Output of a DFT surrogate for possibly hypothetical materials (not calculations).

## a-HfSiO₄ with a Pb overlayer, with 7 interfacial O atoms per nm²
ML-r²SCAN results
remark: a learned potential made the glass
work of adhesion Wad for rigid separation: 1.86 J/m2

## a-Al₂O₃ with a La₃Ni overlayer, with 2 interfacial O atoms per nm²
ML-r²SCAN results
remark: a learned potential made the glass
work of adhesion Wad for rigid separation: 3.29 J/m2

## a-Al₂O₃ with a V₃Lu overlayer
ML-r²SCAN results
remark: a learned potential made the glass
work of adhesion Wad for rigid separation: 3.42 J/m2

## a-HfSiO₄ with a crystalline RuTc overlayer, with 2 interfacial O atoms per nm²
ML-r²SCAN results
remark: a learned potential made the glass
work of adhesion Wad for rigid separation: 1.12 J/m2